These calculated values have been blurred a little, so none is exact.

The approximate HSE number for the transition level above valence band (+3/+1) of S on O's site next to interstitial H in beta-Ga2O3 (C2/m) is 1.5 eV.
Turning to the N–N complex (N$_\text{O}$–N$_\text{O}$) in O$_4$SiZr (I4$_1$/amd) (remark: the host may rearrange around N_O–N_O(+3)), the approximate PBE0 transition level above valence band (+3/+1) amounts to 2.5 eV.
Turning to the Al–Al complex (Al$_\text{Hf}$–Al$_\text{Hf}$) in ferroelectric orthorhombic HfO$_2$ (remark: the host may rearrange around Al_Hf–Al_Hf(0)), the approximate PBE0 transition level above valence band (0/-2) amounts to about 2.3 eV.
At the approximate HSE level, the transition level above valence band (-1/-2) for the Cl–Ga complex (Cl$_\text{C}$–Ga$_\text{Si}$) in 4H-CSi is about 3.50 eV.
Estimated transition level above valence band (+6/+5) for the C–W complex (C$_\text{O}$–W$_\text{In}$) in bixbyite In$_2$O$_3$ (Ia$\bar{3}$) (remark: C_O–W_In(+6) has rearranged away from the named sites; the host may rearrange around C_O–W_In(+6); C_O–W_In(+6) may not be converged; C_O–W_In(+5) has rearranged away from the named sites; the host may rearrange around C_O–W_In(+5); C_O–W_In(+5) may not be converged; a level of C_O–W_In may be missing) (approximate r²SCAN): 0.13 eV.
Note that the approximate r²SCAN transition level above valence band (+1/0) for the N–Cu complex (N$_\text{O}$–Cu$_\text{i}$) in corundum (Al$_2$O$_3$) is about 3.35 eV.
The approximate HSE functional places the transition level above valence band (0/-1) for a Zr-on-Hf substitution (Zr$_\text{Hf}$) in m-HfO$_2$ at 5.6 eV.
The transition level above valence band (0/-1) obtained with approximate PBE0 for F on O's site next to Y on Hf's site in monoclinic HfO2 (P21/c) is 6.51 eV.
At the approximate r²SCAN level, the transition level above valence band (+2/0) for the C–C complex (C$_\text{O}$–C$_\text{O}$) in HfO$_4$Zr (Pc, alloy in an ordered configuration) (remark: a level of C_O–C_O may be missing) is about 2.66 eV.
Note on the Hf–La complex (Hf$_\text{Al}$–La$_\text{Al}$) in α-Al$_2$O$_3$ (R$\bar{3}$c) (remark: some electrons of Hf_Al–La_Al(-2) may be the host's own; the host may rearrange around Hf_Al–La_Al(-2)): transition level above valence band (-1/-2) with approximate PBE0 is about 8.38 eV.
If you need the transition level above valence band (-1/-2) for Mg on Si's site in 4H-SiC (P63mc), approximate HSE gives 1.64 eV.
Approximate HSE | Y on Zr's site next to Y on Zr's site in HfZrO4 (Pc, an ordered alloy) | transition level above valence band (0/-2) | about 1.02 eV
With exchange and correlation described by approximate HSE, the transition level above valence band (+2/+1) for N on O's site next to P on Si's site in HfSiO4 (I41/amd) is about 1.03 eV.
The approximate r²SCAN functional places the transition level above valence band (+2/-2) for C on O's site next to Sn on Hf's site in monoclinic HfO2 (P21/c) at 1.8 eV.
